Crystal, Space group, Functional, Product of resistivity and electron mean free path along the most favourable axis [×10⁻¹⁶ Ω m²]
Se₄Ga, I4/mmm, ML-r²SCAN, 11.8